| crystal | symmetry | method | result |
|---|---|---|---|
| Sc6C3Se2 | C2/m, No. 12 | ML-r2SCAN | ωp 2.16 eV |
| ZrSc2Al3Ni3Au3 | P4/mmm, No. 123 | ML-r2SCAN | ωp 4.60 eV |
| Ca2ZnSi2GeRh2 | P1, No. 1 | ML-r2SCAN | ωp 3.80 eV |
| La7Cr3 | P6_3mc, No. 186 | ML-r2SCAN | ωp 1.49 eV |
| Y5ScP6 | P2/m, No. 10 | ML-r2SCAN | ωp 1.71 eV |
| CaNb2Rh3 | P4/mmm, No. 123 | ML-r2SCAN | ωp 3.88 eV |
| Y2ZrAuP | P4/mmm | ML-r2SCAN | ωp 3.13 eV |
| Ga3Sn | P4/mmm, No. 123 | ML-r2SCAN | ωp 9.91 eV |
| YZn4Si2 | Cmmm, No. 65 | ML-r2SCAN | ωp 5.53 eV |
| YGa4Sn | P-1 | ML-r2SCAN | ωp 4.66 eV |
| LaAgZn6 | P2, No. 3 | ML-r2SCAN | ωp 4.25 eV |
| EuRh4B4 | P4_2/nmc, No. 137 | ML-r2SCAN | ωp 2.77 eV |
| Sc2RhAu | Pmma, No. 51 | ML-r2SCAN | ωp 5.11 eV |
| Mn2NiPd | F-43m, No. 216 | ML-r2SCAN | ωp 4.41 eV |
| Sr2NiSn6 | P-3m1, No. 164 | ML-r2SCAN | ωp 4.33 eV |
| CeFe4Al8 | I4/mmm | ML-r2SCAN | ωp 3.03 eV |
| Mg6IrCu5 | Cmmm, No. 65 | ML-r2SCAN | ωp 6.12 eV |
| DyNb2Al4 | I4/mmm, No. 139 | ML-r2SCAN | ωp 3.62 eV |
| GdScTiFeC4 | Amm2, No. 38 | ML-r2SCAN | ωp 2.02 eV |
| CsPd2P4 | I4/mmm | ML-r2SCAN | ωp 3.34 eV |
| Hf4ZrC5 | I4/m | ML-r2SCAN+rVV10 | ωp 3.47 eV |
| Ag14Sb12O37 | R3, No. 146 | ML-r2SCAN, from the Fermi surface | mean plasma frequency 0.51 eV |
| Mg2ZrIr2 | Cmmm, No. 65 | ML-r2SCAN | ωp 4.56 eV |
| Mg8Cu2Ru | Ia-3d, No. 230 | ML-r2SCAN | ωp 4.48 eV |
| SrAgIn3 | Cmcm, No. 63 | ML-r2SCAN | ωp 5.05 eV |
| V5Cr4Co | P4/mmm, No. 123 | ML-r2SCAN | ωp 4.48 eV |
| PrInTe2 | R-3m | ML-r2SCAN+rVV10 | ωp 0.71 eV |
| Ce3AlN | Pm-3m, No. 221 | ML-r2SCAN | ωp 2.35 eV |
| Sc6CoInSb | P-31m, No. 162 | ML-r2SCAN, from the Fermi surface | mean plasma frequency 1.66 eV |
| Y3TaAl2Sn6Ru12 | Amm2, No. 38 | ML-r2SCAN | ωp 2.66 eV |
| Y3Ni4As4 | Immm, No. 71 | ML-r2SCAN | ωp 2.68 eV |
| Pd8AsS7 | P1, No. 1 | ML-r2SCAN, from the Fermi surface | mean plasma frequency 1.59 eV |